Machine-learning estimates, not calculations

zinc-blende BAs, nearest-neighbor pair of substitutional Te on the As sublattice and O replacing an As atom
functional: estimated HSE06
pair binding energy (O_As(-1) + Te_As(+1) → O_As–Te_As(0)): 1.05 eV

diamond, Bi on C's site next to Fe on C's site
functional: surrogate HSE06
remark: shallow levels aren't counted
-1/-2 thermodynamic level (from VBM): 5.18 eV

α-Al2O3, Ge substituting for Al paired with an extra, interstitial C atom
functional: surrogate HSE06
binding energy (positive if they attract) (between neutral defects): 2 eV

hafnon, HfSiO4, Lu replacing a Hf atom beside F replacing an O atom
functional: estimated HSE06
binding energy for E_F pinned at the valence band's top: 0.3 eV

wurtzite ZnO, Cl on the O site next to a Fe_i interstitial
functional: estimated HSE06
defect-pair binding energy for Cl_O(+1) + Fe_i(+2) → Cl_O–Fe_i(+3): -1.2 eV

ZnS (space group F-43m), Co migration by the interstitial mechanism, zinc-blende, charge 0
functional: estimated r2SCAN
long-range migration barrier: 0.45 eV

GeO2, -1 state of the Sb interstitial, α-quartz
functional: estimated r2SCAN
migration energy: 0.92 eV

MoS2, Br_int, q = +3, bulk 2H
functional: ML-estimated r2SCAN
migration barrier: 1.09 eV

α-quartz SiO2, Be on the Si site next to a K interstitial
functional: ML-HSE06
remark: shallow levels aren't counted
+1/0 charge-state transition energy above the VBM: 1.33 eV

bixbyite Y2O3, V_Y defect next to the Cu_i defect
functional: ML-HSE06
remark: shallow levels aren't counted
energy of the 0/-1 transition below the conduction band bottom: 4.01 eV

polar orthorhombic HfO2, first-neighbour pair formed by Ti at a site normally held by Hf and one W atom in place of a host Hf atom
functional: estimated HSE06
complex binding energy for total charge 0: 0.13 eV

wurtzite BeO (space group P63mc), interstitial Li beside F substituting for O
functional: surrogate HSE06
remark: shallow levels aren't counted
location of ε(0/-2) above the valence band edge: 8 eV